Estimates, from a fitted model

Columns: ML-estimated Debye temperature [K]; ML-estimated highest phonon frequency ω_max [THz]; ML-estimated thermal conductivity [W/(m K)]; ML-estimated incompressibility [GPa]
Mo4.6Re0.4Si3 | 519 14.7 13.0 250
Ag2As2Ho | 232 6.34 9.5 78
NiSnPt | 260 6.82 19.7 170
AsCoNa6S16 | 257 14.9 1.27 23
B2Ir (space group Pmmn) | 427 25.6 35.9 310
Au9Mg2Yb | 173 6.73 34.1 120
CuLuP2 | 303 10.0 23.1 110
HfMgPd2 | 228 7.19 23.0 130
BaWO3 | 410 16.6 42.8 190
As2LuRb | 190 7.33 1.63 38
Co0.8Ru0.2 | 441 7.47 44.3 200
La3Ru4Sn13 | 240 6.63 4.50 90
Ta2V3.3Si0.7 | 382 12.6 11.5 200
Ce2Ge5Ni3 | 318 8.08 10.0 110
K2CuS3Bi (space group P21/c) | 206 9.83 0.62 25
MoSSb | 305 12.5 7.7 90